Machine-learning estimates, not calculations

ML-HSE06 gives F in place of one P atom next to N in place of one P atom in zinc-blende GaP (F-43m) (remark: shallow levels aren't counted) a position of the +1/0 level above the VBM of 1.06 eV.

ML-predicted HSE06 predicts that a vacancy of Mg next to a vacancy of Mg in rock-salt MgO has a stabilization energy of the pair in v_Mg(-1) + v_Mg(-1) → v_Mg–v_Mg(-2) of 0.85 eV.

ML-HSE06 predicts that the Sb_Si-Na_i complex in diamond cubic Si (Fd-3m) (remark: shallow levels aren't counted) has a transition level above valence band (+2/0) of 0.98 eV.

estimated HSE06 gives Cu at an interstitial site as a nearest neighbour of Ge substituting for Zr in monoclinic ZrO2 a binding energy, neutral complex from neutral partners of 1.64 eV.

surrogate HSE06 gives a V_Hf vacancy next to a V_Hf vacancy in monoclinic HfO2 (P21/c) (remark: shallow levels aren't counted) a (0/-2) level measured from the valence band maximum of 1.73 eV.

ML-predicted HSE06 gives a complex of As in place of one O atom and S on the O site in α-Al2O3 (remark: shallow levels aren't counted) a +3/+2 transition level relative to the CBM (downward) of 6.32 eV.

ML-predicted HSE06 gives Si on N's site next to Ta on Si's site in sinoite (Si2N2O) (remark: shallow levels aren't counted) a transition level above valence band (+2/+1) of 0.96 eV.

estimated HSE06 predicts that a single Si vacancy in the first coordination shell of Al on the Si sublattice in α-quartz SiO2 (remark: shallow levels aren't counted) has a transition level above valence band (-3/-4) of 6.11 eV.

estimated HSE06 predicts that one Fe atom in place of a host Cu atom immediately neighbouring the C_O substitutional defect in cuprite Cu2O has a binding energy (positive if they attract) (between neutral defects) of 1.77 eV.

estimated HSE06 predicts that interstitial gallium beside beryllium substituting for gallium in wurtzite GaN (remark: shallow levels aren't counted) has a thermodynamic charge transition level (+2/0) from the valence band of 2.94 eV.

ML-estimated HSE06 gives Ba on the Ga site next to substitutional Be on the Ga sublattice in In0.5Ga0.5As, with In and Ga in alternate (001) planes (the real alloy is mostly random) (remark: shallow levels aren't counted) a 0/-1 charge-state transition energy above the VBM of 0.44 eV.

ML-predicted HSE06 gives substitutional nitrogen on the carbon sublattice beside magnesium in place of one carbon atom in 4H-SiC (P63mc) a binding energy with the Fermi level at the conduction band's bottom of 1.31 eV.

ML-HSE06 gives In replacing a Mo atom beside Hf substituting for Mo in bulk 2H-MoS2 a pair binding energy for a Fermi level at the conduction band's bottom of -1.44 eV.

ML-estimated HSE06 predicts that the P_La-V_O complex in rhombohedral perovskite LaAlO3 (remark: shallow levels aren't counted) has a transition level above valence band (-1/-2) of 4.17 eV.

ML-predicted HSE06 gives substitutional As on the O site in the first coordination shell of As on the Si sublattice in HfSiO4 (I41/amd) (remark: shallow levels aren't counted) a 0/-2 thermodynamic level (from VBM) of 5.11 eV.

estimated r2SCAN predicts that vacancy-mediated N_O (V_O partner) carrying total charge +3 in ZnO (wurtzite) has a long-range migration barrier of 1.41 eV.

ML-predicted r2SCAN gives interstitial Ta atoms [+2] in ZnS (zinc-blende) a migration barrier of 1.37 eV.

ML-predicted HSE06 predicts that one Te atom in place of a host Sb atom with the As-on-Ga substitution as its nearest neighbour in zinc-blende GaSb (F-43m) has a complex binding energy with E_F at the conduction band's bottom of 0.43 eV.

estimated r2SCAN predicts that He migration by the interstitial mechanism in AlAs (F-43m) (zinc-blende, charge 0) has a diffusion barrier of 0.88 eV.

surrogate HSE06 gives Nb in place of one Y atom paired with P at an Y site in bixbyite Y2O3 a binding energy (positive if they attract) (between neutral defects) of 0.83 eV.

estimated r2SCAN predicts that iron migration by the interstitial mechanism in ZnTe (F-43m) (zinc-blende, charge +3) has a hopping barrier for long-range diffusion of 0.8 eV.

ML-estimated HSE06 predicts that a complex of C substituting for N and Ge on the B site in cubic BN has a Fermi-level-dependent binding energy at mid-gap of 1.26 eV.

ML-predicted HSE06 predicts that a Na_Zr substitution beside calcium at a silicon site in zircon (ZrSiO4) (remark: shallow levels aren't counted) has a E_C − ε(-1/-3) of 4.41 eV.

ML-HSE06 gives a vacancy of Ga next to interstitial F in β-Ga2O3 (remark: shallow levels aren't counted) a transition level above valence band (-2/-4) of 2.81 eV.

ML-estimated HSE06 gives interstitial C immediately neighbouring Ge substituting for In in bixbyite In2O3 a binding energy (positive if they attract) (Ge_In(+1) + C_i(0) → Ge_In–C_i(+1)) of 0.96 eV.

surrogate r2SCAN predicts that interstitial Fe diffusion in Ge (Fd-3m) (diamond-cubic, charge +3) has a migration barrier of 0.61 eV.

surrogate HSE06 predicts that the Si-on-Al substitution and Cl at an interstitial site side by side in wurtzite AlN has a binding energy at E_F = the conduction band's bottom of 0.87 eV.

surrogate HSE06 gives one Si atom in place of a host La atom and the Sn_La substitutional defect side by side in hexagonal La2O3 (remark: shallow levels aren't counted) a transition level above valence band (-2/-4) of 4.84 eV.

estimated HSE06 gives S on As's site next to interstitial Cu in zinc-blende GaAs a binding energy for all-neutral constituents of 0.66 eV.

ML-estimated HSE06 gives C on Zr's site next to interstitial Mn in Hf0.5Zr0.5O2 in hafnia's polar orthorhombic form, with Hf and Zr in alternate (001) planes a binding energy (positive if they attract) (C_Zr(0) + Mn_i(+1) → C_Zr–Mn_i(+1)) of 2.25 eV.

estimated HSE06 gives a potassium atom at an interstitial site beside substitutional yttrium on the boron sublattice in zinc-blende BAs a fixed-charge binding energy (q = +1) of 0.34 eV.

ML-predicted HSE06 gives the Be_C-Lu_C complex in cubic diamond (C) (remark: shallow levels aren't counted) a 0/-1 level below the conduction band minimum of 2.76 eV.